compound, symmetry, theory, remark, result
"a-Ge–Si–Te–Se (13 at.% Ge, 8 at.% Si, 33 at.% Te and 46 at.% Se)", -, ML-r2SCAN+D3, a learned potential made the glass, estimated electronic band gap ignoring tail states 1.36 eV
antimony sesquioxide (Sb₂O₃), Fd3̄m, ML-r²SCAN, -, ε_∞ (r2SCAN) 4.21
BiAuSc₂O₆, Imma, ML-r2SCAN+rVV10, -, electron band mass 1.20 m0
film of face-centered cubic platinum(100) on orthorhombic dicalcium germanide (011), -, ML-r2SCAN+rVV10 with HSE06 band edges, this method failed a lab check, n-type barrier height 0.63 eV